Surrogate-model predictions for real and hypothetical materials:

We ran ML-r²SCAN+rVV10 on a film of monoclinic ZrSe3(001) on orthorhombic BaNb2O6(021) (remark: this method failed a lab check) and found that its work of separation is 0.29 J/m².
We ran ML-r²SCAN+rVV10 on a film of mullite-type Bi2Al4O9(100) on trigonal La2O2S(0001) (remark: this method failed a lab check) and found that its work of separation is 0.47 J/m².
When a film of orthorhombic Ca2SiO4(010) on cubic BaO(100) is calculated with ML-r²SCAN+rVV10 (remark: this method failed a lab check), the work of separation is 0.96 J/m².
When a film of trigonal La2O3(0001) on cubic C(111), fit 2 is calculated with ML-r²SCAN+rVV10 (remark: this method failed a lab check), the work of separation is 2.83 J/m².
When a film of cubic InSb(110) on hexagonal Ti5Si3(0001) is calculated with ML-r²SCAN+rVV10 (remark: this method failed a lab check), the work of separation is 2.05 J/m².
We ran ML-r²SCAN+rVV10 on Pm-3m Ti3AlN(100) on P42/mnm SnO2(110), fit 2 (remark: this method failed a lab check) and found that its work of separation is 2.97 J/m².
We ran ML-r²SCAN+rVV10 on F-43m GaAs(110) on Pnma CoB(210) (remark: this method failed a lab check) and found that its work of separation is 1.77 J/m².
When a film of orthorhombic InBr(110) on pyrite-type RuTe2(100) is calculated with ML-r²SCAN+rVV10 (remark: this method failed a lab check), the work of separation is 0.59 J/m².